Estimated by a model fitted to DFT

Compound, Functional, Remark, Result
Im-3m W(111) on Pm-3m TlBr(110), surrogate r2SCAN+rVV10, this method failed a lab check: work of separation, work of separation (WoS) 1.33 J/m²
film of cubic ZrN (100) on tetragonal Cu2HgSiTe4 (001), surrogate r2SCAN+rVV10, this method failed a lab check: work of separation, work of separation (WoS) 1.12 J/m²
film of Cu3Au-type PaIr3 (100) on orthorhombic CaAg (001), surrogate r2SCAN+rVV10, -, work of separation (WoS) 3.26 J/m²
film of L12 Ni3Si (111) on trigonal GaAsO4 (0001), surrogate r2SCAN+rVV10, this method failed a lab check: work of separation, work of separation (WoS) 1.66 J/m²
film of L10 MnPt (001) on cubic TiW (100) [bcc (100)], surrogate r2SCAN+rVV10, -, work of separation (WoS) 4.25 J/m²
film of TaN (10-11) [P-62m] on TiSi2 (021) [Cmcm], surrogate r2SCAN+rVV10, -, work of separation (WoS) 2.6 J/m²
film of tetragonal ZrS (001) on hexagonal WB2 (0001), surrogate r2SCAN+rVV10, -, work of separation (WoS) 2.72 J/m²
film of γ′-Cu3Al (100) on monoclinic MgWO4 (010), surrogate r2SCAN+rVV10, this method failed a lab check: work of separation, work of separation (WoS) 0.88 J/m²
Fm-3m YSb(100) on Fd-3m MgCu2(111), surrogate r2SCAN+rVV10, -, work of separation (WoS) 1.79 J/m²
film of hexagonal AuSn (0001) on NaTl-type LiGa (111), surrogate r2SCAN+rVV10, -, work of separation (WoS) 2.34 J/m²
film of cubic TmAu (111) on hexagonal Mg (0001), surrogate r2SCAN+rVV10, -, work of separation (WoS) 1.83 J/m²
film of tetragonal TiGa3 (101) on monoclinic Nb2Se (100), surrogate r2SCAN+rVV10, -, work of separation (WoS) 1.98 J/m²
film of fcc Ac (110) on tetragonal Sn (110), surrogate r2SCAN+rVV10, -, work of separation (WoS) 2.2 J/m²
film of monoclinic TaSe3 (10-1) on cubic V3Sn (111), surrogate r2SCAN+rVV10, -, work of separation (WoS) 2.29 J/m²
film of cubic Yb (100) on cubic YH2 (111), surrogate r2SCAN+rVV10, -, work of separation (WoS) 1.32 J/m²
P63/mmc Mg(0001) on Pnma Cr3C(001), surrogate r2SCAN+rVV10, -, work of separation (WoS) 3 J/m²
film of bcc K (100) on fcc Ni (100), surrogate r2SCAN+rVV10, -, work of separation (WoS) 1.17 J/m²
film of tetragonal Ni2B (110) on wolframite InNbO4 (010), surrogate r2SCAN+rVV10, this method failed a lab check: work of separation, work of separation (WoS) 1.87 J/m²
film of hexagonal Ti (0001) on cubic Fe (100), surrogate r2SCAN+rVV10, -, work of separation (WoS) 5.13 J/m²
Ir(111) on K-ended KMgF3(001) (cubic perovskite structure), surrogate r2SCAN+rVV10, this method failed a lab check: a work of adhesion's change between two substrates, interfacial cleavage energy 0.41 J/m²
Ir (001) on top of N-terminated Ti3AlN (111), surrogate r2SCAN+rVV10, "this method has passed no lab check, and failed one on pairs that react", interfacial cleavage energy 5.06 J/m²
film of β-ThCl4 (101) on cubic InP (110), surrogate r2SCAN+rVV10, -, work of separation (WoS) 0.34 J/m²
P6/mmm TaB2(10-12) on Fm-3m SnF3(100), surrogate r2SCAN+rVV10, this method failed a lab check: work of separation, work of separation (WoS) 2.63 J/m²
P4/nmm SmSF(001) on P4/nmm LaOF(001), surrogate r2SCAN+rVV10, -, work of separation (WoS) 1.56 J/m²